Machine-learning estimates, not calculations

estimated HSE06 hybrid DFT run on ferroelectric orthorhombic hafnia, strontium substituting for hafnium neighboring selenium substituting for oxygen (remark: shallow levels aren't counted) finished: transition level ε(4+/2+) measured from the VBM = 1.22 eV
surrogate HSE06 hybrid DFT run on beta-gallium(III) oxide, zirconium substituting for gallium neighboring tungsten substituting for gallium finished: complex binding energy for W_Ga^{2+} + Zr_Ga^{+} ⇌ (W_Ga–Zr_Ga)^{3+} (positive = bound) = -0.65 eV
estimated HSE06 hybrid DFT run on 4H-silicon carbide, interstitial nitrogen atom neighboring boron substituting for silicon (remark: shallow levels aren't counted) finished: transition level ε(-/2-) measured from the VBM = 2.83 eV
surrogate HSE06 hybrid DFT run on wurtzite gallium(III) nitride, interstitial vanadium atom neighboring arsenic substituting for nitrogen finished: complex binding energy for As_N^{0} + vanadium_i^{3+} ⇌ (As_N–vanadium_i)^{3+} (positive = bound) = 0.46 eV
ML-predicted HSE06 hybrid DFT run on rhombohedral LaAlO3 [R-3c], C on O's site next to Li on Al's site (remark: shallow levels aren't counted) finished: transition level ε(2-/3-) measured from the VBM = 3.67 eV
estimated HSE06 hybrid DFT run on alpha-quartz silicon dioxide, interstitial nitrogen atom neighboring boron substituting for silicon finished: complex binding energy for neutral defects (positive = bound) = 3.47 eV
estimated HSE06 hybrid DFT run on zinc-blende gallium(III) arsenide [No. 216], tin substituting for gallium neighboring phosphorus substituting for arsenic finished: complex binding energy for Fermi level at the conduction band minimum (positive = bound) = 0.01 eV
ML-HSE06 hybrid DFT run on Al2O3 [C2/m], Re migration by the vacancy mechanism, θ-phase, on Al's site, paired with a vacancy of Al, charge +1 finished: migration barrier = 3.13 eV
ML-predicted HSE06 hybrid DFT run on zinc-blende SiGe, interstitial fluorine atom neighboring beryllium substituting for germanium, ordered alloy phase finished: complex binding energy for neutral defects (positive = bound) = 2.22 eV
estimated HSE06 hybrid DFT run on hexagonal boron nitride, interstitial iron atom neighboring sulfur substituting for nitrogen (remark: shallow levels aren't counted) finished: transition level ε(+/0) measured from the VBM = 3.91 eV
ML-predicted HSE06 hybrid DFT run on cubic diamond (carbon), substitutional niobium impurity neighboring a substitutional beryllium impurity finished: complex binding energy for Be_C^{2-} + Nb_C^{+} ⇌ (Be_C–Nb_C)^{-} (positive = bound) = 3.33 eV
ML-estimated HSE06 hybrid DFT run on wurtzite ZnO [P63mc], N on O's site next to Si on O's site (remark: shallow levels aren't counted) finished: transition level ε(4+/3+) measured from the VBM = 0.15 eV
surrogate HSE06 hybrid DFT run on monoclinic zirconium dioxide [No. 14], interstitial manganese atom neighboring magnesium substituting for zirconium finished: complex binding energy for Mg_Zr^{2-} + Mn_i^{-} ⇌ (Mg_Zr–Mn_i)^{3-} (positive = bound) = 0.01 eV
estimated HSE06 hybrid DFT run on wurtzite aluminum nitride [No. 186], interstitial chromium atom neighboring oxygen substituting for nitrogen finished: complex binding energy for O_N^{+} + Cr_i^{2+} ⇌ (O_N–Cr_i)^{3+} (positive = bound) = -1.44 eV
estimated HSE06 hybrid DFT run on HZO (HfZrO4) [No. 7], silicon substituting for zirconium neighboring iron substituting for zirconium, ordered alloy phase (remark: shallow levels aren't counted) finished: transition level ε(3+/2+) measured from the VBM = 0.47 eV
ML-estimated HSE06 hybrid DFT run on bixbyite indium(III) oxide, sodium substituting for indium neighboring silver substituting for indium finished: complex binding energy for neutral defects (positive = bound) = 1.21 eV
ML-HSE06 hybrid DFT run on cubic yttria [No. 206], tin substituting for yttrium neighboring chlorine substituting for oxygen (remark: shallow levels aren't counted) finished: transition level ε(-/2-) measured from the VBM = 5.04 eV
ML-HSE06 hybrid DFT run on beta-Si3N4 [P63/m], Ca on Si's site next to P on N's site finished: complex binding energy for Ca_Si^{+} + P_N^{2+} ⇌ (Ca_Si–P_N)^{3+} (positive = bound) = 4.54 eV
surrogate HSE06 hybrid DFT run on 2H-molybdenum disulphide [No. 194], interstitial copper atom neighboring tungsten substituting for molybdenum (remark: shallow levels aren't counted) finished: transition level ε(0/-) measured from the VBM = 1.42 eV
estimated HSE06 hybrid DFT run on c-silicon, interstitial manganese atom neighboring a substitutional platinum impurity finished: complex binding energy for Pt_Si^{-} + Mn_i^{+} ⇌ (Pt_Si–Mn_i)^{0} (positive = bound) = 1.45 eV